# Predictions of a model fitted to DFT for materials that may not exist (not calculations)

ScN in Fm-3m, no. 225, Cr-on-Sc substitution by ML-hybrid DFT (HSE06) (remark: further charges may be stable) -> ε(+/0) − Ev 0.1 eV
Ge3N4 in Fd-3m, interstitial Ge by ML-r2SCAN with HSE06 band edges (remark: further charges may be stable) -> ε(+/0) − Ev 3.1 eV
ordered Mg0.75Zn0.25O in Cm, no. 8, Cu-on-Mg substitution by ML-r2SCAN with HSE06 band edges (remark: further charges may be stable) -> ε(+/0) − Ev 1.1 eV
double perovskite La2MgTiO6, Co-on-Ti substitution by ML-hybrid DFT (HSE06) (remark: further charges may be stable) -> ε(+/0) − Ev 0.4 eV
LiAuCl4 in C2/c, no. 15, Cl monovacancy by ML-DD-RSH-CAM (remark: further charges may be stable) -> ε(+/0) − Ev 2.3 eV
ThNbN3 in Cmcm, C on N's site by ML-hybrid DFT (HSE06) (remark: further charges may be stable) -> ε(+/0) − Ev 0.5 eV
MgZn2Si2O7 in Cmcm, Al on Zn's site by ML-hybrid DFT (HSE06) (remark: further charges may be stable) -> ε(+/0) − Ev 5.1 eV
Sr2In2O5 in C2/m, no. 12, As-on-O substitution by ML-hybrid DFT (HSE06) (remark: further charges may be stable) -> ε(+/0) − Ev 1.8 eV
Li2MgGeO4 in I-42m, no. 121, antisite Ge on the Li sublattice by ML-r2SCAN with HSE06 band edges (remark: further charges may be stable) -> ε(+/0) − Ev 4.9 eV
Na2HgF6 in Pnnm, no. 58, C-on-Na substitution by ML-hybrid DFT (HSE06) (remark: further charges may be stable) -> ε(+/0) − Ev 2.3 eV
Ca2Fe2P2N in C2/m, N on Ca's site by ML-hybrid DFT (HSE06) (remark: further charges may be stable) -> ε(+/0) − Ev 0.4 eV
AgGaS2 in I-42d, interstitial S by ML-DD-RSH-CAM (remark: further charges may be stable) -> ε(+/0) − Ev 0.7 eV
ordered Ba0.8Sr0.2O in I4/m, no. 87, La-on-Ba substitution by ML-DD-RSH-CAM (remark: further charges may be stable) -> ε(+/0) − Ev 4.8 eV
BaCuAgGeS4 in Cmcm, no. 63, antisite Cu on the Ge sublattice by ML-hybrid DFT (HSE06) (remark: further charges may be stable) -> ε(+/0) − Ev 0.0 eV
AgZnInSe3 in Cm, Tb on Ag's site by ML-r2SCAN+rVV10 with HSE06 band edges (remark: further charges may be stable; 4f levels left out) -> ε(+/0) − Ev 0.9 eV
Se in P3_121, no. 152, N on a lattice site by ML-hybrid DFT (HSE06) (remark: further charges may be stable) -> ε(+/0) − Ev 0.1 eV
AgGa2AsSe2 in I-4m2, no. 119, H at an interstitial site by ML-hybrid DFT (HSE06) (remark: further charges may be stable) -> ε(+/0) − Ev 0.9 eV
TlYIn2Br6 in R3, no. 146, antisite In on the Y sublattice by ML-r2SCAN+rVV10 with HSE06 band edges (remark: further charges may be stable) -> ε(+/0) − Ev 0.7 eV
Li6SiGe2Se9 in Cm, no. 8, antisite Si on the Li sublattice by ML-r2SCAN+rVV10 with HSE06 band edges (remark: further charges may be stable) -> ε(+/0) − Ev 2.0 eV
Al8Cd5In12P20S5 in Fdd2, no. 43, Ge-on-In substitution by ML-DD-RSH-CAM (remark: further charges may be stable) -> ε(+/0) − Ev 2.0 eV
Ag2InAlO4 in P-3m1, no. 164, F-on-O substitution by ML-r2SCAN with HSE06 band edges (remark: further charges may be stable) -> ε(+/0) − Ev 1.9 eV
AgCuCdSiCl4 in I-4, no. 82, antisite Cd on the Ag sublattice by ML-hybrid DFT (HSE06) (remark: further charges may be stable) -> ε(+/0) − Ev 1.9 eV
LiAl2TaW2N6 in C222_1, no. 20, P-on-Al substitution by ML-hybrid DFT (HSE06) (remark: further charges may be stable) -> ε(+/0) − Ev 1.1 eV
Sr3CaSb2O9 in P6_3/mmc, no. 194, Tm-on-Ca substitution by ML-DD-RSH-CAM (remark: further charges may be stable; 4f levels left out) -> ε(+/0) − Ev 6.1 eV